These calculated values have been blurred a little, so none is exact.

For the energy relative to the main interface site (in place of In, in the interior of In0.5Al0.5As) of Cd_Al, Cd_Ga or Cd_In at the In0.5Al0.5As/In0.5Ga0.5As(001) interface (areal density 1.44 × 10¹⁴ cm⁻²), approximate r²SCAN yields about 0.25 eV.
System: substitutional C on Ge or Si sites at the Ge/Si0.25Ge0.75(001) interface (areal density 1.59 × 10¹⁴ cm⁻²) (remark: the alloy is an ordered stand-in); functional: approximate r²SCAN; energy relative to the main interface site (in place of Ge, in the first atomic layer of Si0.25Ge0.75): -0.02 eV.
Approximate HSE energy relative to the main interface site (in place of Ga, in the fourth atomic layer of GaAs) for Mn incorporated on Al or Ga sites at the Al0.5Ga0.5As/GaAs(001) heterojunction interface (areal density 1.56 × 10¹⁴ cm⁻²): 0.0 eV.
The energy relative to the main interface site (in place of Ga, in the second atomic layer of In0.5Ga0.5As) obtained with approximate r²SCAN for Fe_Al, Fe_Ga or Fe_In at the In0.5Al0.5As/In0.5Ga0.5As(001) interface (areal density 1.44 × 10¹⁴ cm⁻²) is -0.01 eV.
If approximate HSE is used for substitutional Te on the N site at the AlN/GaN(0001) interface (areal density 2.85 × 10¹⁴ cm⁻²), the resulting energy relative to the main interface site (in place of N, in the interior of GaN) is 0.03 eV.
For Mg in place of Al or Ga at the interface of Al0.25Ga0.75As on GaAs(001) (1.56×10¹⁴ per cm²), we find the approximate r²SCAN energy relative to the main interface site (in place of Ga, in the interior of GaAs) to be -0.01 eV.
The approximate r²SCAN number for the energy relative to the main interface site (as an interstitial, in the interior of Si0.75Ge0.25) of Cu_i at the Si/Si0.75Ge0.25(001) heterointerface (areal density 1.66 × 10¹⁴ cm⁻²) (remark: the alloy is an ordered stand-in) is 0.13 eV.
Question: For Mg incorporated on Ga or In sites at the In0.25Ga0.75N/GaN(0001) heterojunction interface (areal density 2.85 × 10¹⁴ cm⁻²), what is the energy relative to the main interface site (in place of In, in the second atomic layer of In0.25Ga0.75N) in approximate r²SCAN? Answer: -0.01 eV.
Approximate HSE | N substituting for Ge or Si at the interface between Si0.5Ge0.5 and the Ge(001) substrate (areal density 1.55 × 10¹⁴ cm⁻²) (remark: another sort of site lies lower; the alloy is an ordered stand-in) | energy relative to the main interface site (in place of Ge, in the interior of Ge) | about 0.4 eV
Next is a substitutional Te impurity (Ge or Si site) at the Si0.75Ge0.25-on-Si(110) interface (areal density 1.19 × 10¹⁴ cm⁻²) (remark: the alloy is an ordered stand-in), where approximate r²SCAN puts the energy relative to the main interface site (in place of Ge, in the interior of Si0.75Ge0.25) at 0.0 eV.
Q: What is the approximate r²SCAN energy relative to the main interface site (as an interstitial, in the interior of Ge) for interstitial H at the Ge/Si(110) interface (areal density 1.59 × 10¹⁴ cm⁻²)? A: about 0.04 eV.
With the approximate HSE functional, the energy relative to the main interface site (in place of Ge, in the interior of Ge) for N in place of Ge or Si at the interface of Si0.5Ge0.5 on Ge(001) (1.55×10¹⁴ per cm²) (remark: another sort of site lies lower; the alloy is an ordered stand-in) works out to 0.53 eV.
Checked the approximate HSE energy relative to the main interface site (in place of Si, in the first atomic layer of Si0.75Ge0.25) for a substitutional Tl impurity (Ge or Si site) at the Si0.75Ge0.25-on-Si(001) interface (areal density 1.69 × 10¹⁴ cm⁻²) (remark: the alloy is an ordered stand-in) and got 0.05 eV.
